Estimated by a model fitted to DFT

The Sc–vacancy pair moving on the Si sublattice in diamond-cubic Si (space group Fd-3m, no. 227) (singly positive) was studied in ML-r2SCAN meta-GGA, where its migration barrier equals 2.05 eV.
Within ML-HSE06 hybrid DFT, a complex of substitutional Al on the C site and vanadium in an interstitial position in 4H-SiC (remark: shallow levels aren't counted) is found to have an acceptor ionization energy (0/-) of 2.97 eV.
A complex of substitutional B on the Hf site and an O self-interstitial (B_Hf–O_i) in monoclinic HfO2 was studied in estimated HSE06 hybrid DFT, where its Eb for neutral defects (> 0 is attractive) equals 1.45 eV.